# Approximate values from a learned model for real and hypothetical materials (not calculations)

| Formula | Symmetry | Case | Method | Lattice thermal diffusivity [mm²/s] |
|---|---|---|---|---|
| MgSi2Se4 | #227 | at T = 300 K | ML-r²SCAN+rVV10 | 2.07 |
| Zr2P8S25 | I41/a | at 300 K | ML-DFT-r2SCAN | 0.43 |
| FeZr6Cl14 | #64 | at T = 300 K | ML-r²SCAN+rVV10 | 1.00 |
| Bi6S15N4 | #161 | at T = 300 K | ML-r²SCAN+rVV10 | 0.388 |
| Rb2RaSnTe7 | #63 | at T = 300 K | ML-r²SCAN+rVV10 | 0.386 |
| TlSb5Cl12 | #166 | at T = 300 K | ML-DFT-r2SCAN | 0.280 |
| Ca3Al2P4 | Pnnm | at 300 K | ML-r²SCAN+rVV10 | 3.06 |
| BaYAgTe2S | Cmcm | at 300 K | ML-r²SCAN+rVV10 | 1.46 |
| K3In2Cl9 | #167 | at T = 300 K | ML-r²SCAN+rVV10 | 0.307 |
| Zn4SnSe5 | #160 | at T = 300 K | ML-DFT-r2SCAN | 2.05 |
| PdSnF6 | #12 | at T = 300 K | ML-r²SCAN+rVV10 | 1.37 |
| Be2Si2Sb3P | #5 | at T = 300 K | ML-DFT-r2SCAN | 33.7 |
| Ca3Al2O6 | #139 | at T = 300 K | ML-DFT-r2SCAN | 2.65 |
| Mn(SeO4)2 | C2/m | at 300 K | ML-r²SCAN+U+rVV10 | 1.16 |
| PbSe2 | #60 | at T = 300 K | ML-DFT-r2SCAN | 0.50 |
| K2Sn(OH)6 | #8 | at T = 300 K | ML-DFT-r2SCAN | 0.90 |
| Ba2Zr2O7 | #74 | at T = 300 K | ML-DFT-r2SCAN | 0.89 |
| AgZnPSe4 | #82 | at T = 300 K | ML-DFT-r2SCAN | 0.80 |
| CsLa2AgSe4 | #63 | at T = 300 K | ML-r²SCAN+rVV10 | 1.18 |
| Zn2MnSe3 | #19 | at T = 300 K | ML-DFT-r2SCAN | 5.0 |
| Cs5AuS4 | C2/m | at 300 K | ML-DFT-r2SCAN | 0.62 |
| Na12Mg9Al4Zn3Sb16 | #11 | at T = 300 K | ML-r²SCAN+rVV10 | 0.54 |
| Sr2CaAlO4F | Fmmm | at 300 K | ML-DFT-r2SCAN | 0.92 |
| Na5TaO5 | #15 | at T = 300 K | ML-DFT-r2SCAN | 1.27 |
| BaNiOS | Cmcm | at 300 K | ML-DFT-r2SCAN | 1.85 |
| Ba2Mg3In6O13 | P21/c | at 300 K | ML-DFT-r2SCAN | 0.88 |
| Ca2WO5 | #5 | at T = 300 K | ML-DFT-r2SCAN | 2.43 |
| GdSeCl | #62 | at T = 300 K | ML-r²SCAN+rVV10 | 1.55 |
| RbAu(SeO4)2 | P-1 | at 300 K | ML-DFT-r2SCAN | 0.60 |
| Mn2CdSeO5 | Pmc21 | at 300 K | ML-r²SCAN+U | 0.75 |
| KScO2 | P2/c | at 300 K | ML-r²SCAN+U | 3.16 |
| BaBi2Si3O10 | #11 | at T = 300 K | ML-DFT-r2SCAN | 0.80 |